Machine-learning estimates, not calculations

[ML-predicted r2SCAN+rVV10] I41/a CaZnF4(101) on P-3m1 MgO2H2(0001): ideal work of separation = 0.67 J/m^2
[ML-predicted r2SCAN+rVV10] Im-3m Na(100) on Fd-3m ZrMo2(110): ideal work of separation = 1.35 J/m^2
[ML-predicted r2SCAN+rVV10] Pb(111)/TiB(101) (remark: this method has passed no lab check, and failed one on pairs that react): ideal work of separation = 1.94 J/m^2
[ML-predicted r2SCAN+rVV10] tetragonal Pd4S(100) grown on D0a TaNi3(001): ideal work of separation = 3.96 J/m^2
[ML-predicted r2SCAN+rVV10] cubic PrN(100) grown on tetragonal RbAgO(110): ideal work of separation = 0.62 J/m^2
[ML-predicted r2SCAN+rVV10] P4/mmm TaRu(110) on I41/amd Sn(110): ideal work of separation = 2.99 J/m^2
[ML-predicted r2SCAN+rVV10] cubic LaSb(100) grown on WC-type MoP(10-10): ideal work of separation = 1.48 J/m^2
[ML-predicted r2SCAN+rVV10] Fd-3m LaRu2(111) on I4/mcm Ni2B(110): ideal work of separation = 3.25 J/m^2
[ML-predicted r2SCAN+rVV10] cubic ScPd3(111) grown on L12 NbRh3(111): ideal work of separation = 4.65 J/m^2
[ML-predicted r2SCAN+rVV10] P63/mmc Er(0001) on Cmcm SrSn(001): ideal work of separation = 1.63 J/m^2
[ML-predicted r2SCAN+rVV10] cubic ScAl3(111) grown on antiperovskite Ti3InN(111): ideal work of separation = 3.33 J/m^2
[ML-predicted r2SCAN+rVV10] fcc Rh(111) grown on TiO2(112) [I41/amd] (remark: this method failed a lab check: work of separation): ideal work of separation = 1.05 J/m^2
[ML-predicted r2SCAN+rVV10] cubic AlP(111)A grown on cubic GaAs(111)B: ideal work of separation = 2.7 J/m^2
[ML-predicted r2SCAN+rVV10] P6/mmm HfB2(10-11) on Pa-3 PdAs2(110): ideal work of separation = 2.44 J/m^2
[ML-predicted r2SCAN+rVV10] tetragonal CoPt(001) grown on monoclinic Al2O3(100) (remark: this method failed a lab check: work of separation): ideal work of separation = 0.68 J/m^2
[ML-predicted r2SCAN+rVV10] L12 VIr3(100) grown on tetragonal TaMoN(001): ideal work of separation = 3.31 J/m^2
[ML-predicted r2SCAN+rVV10] hexagonal LaZn5(0001) grown on rhombohedral RbLuSe2(10-14) (remark: this method failed a lab check: work of separation): ideal work of separation = 0.85 J/m^2
[ML-predicted r2SCAN+rVV10] cubic Co2MnGa(110) grown on hexagonal BaAg5(0001): ideal work of separation = 2.34 J/m^2
[ML-predicted r2SCAN+rVV10] tetragonal CoPt(100) grown on trigonal Se(10-10) (remark: this method failed a lab check: work of separation): ideal work of separation = 2.53 J/m^2
[ML-predicted r2SCAN+rVV10] rock-salt MgO(100) grown on cubic RbBr(100): ideal work of separation = 0.27 J/m^2
[ML-predicted r2SCAN+rVV10] P63/mmc Nb2AlC(0001) on P42/mnm IrO2(110): ideal work of separation = 5.07 J/m^2
[ML-predicted r2SCAN+rVV10] cubic SrPd2(111) grown on trigonal CaZn2As2(0001) (remark: this method failed a lab check: work of separation): ideal work of separation = 1.48 J/m^2
[ML-predicted r2SCAN+rVV10] tetragonal CoSn2(101) grown on orthorhombic CrB(010): ideal work of separation = 3 J/m^2
[ML-predicted r2SCAN+rVV10] pyrochlore Bi2Ir2O7(100) grown on fcc Ag(110): ideal work of separation = 1.23 J/m^2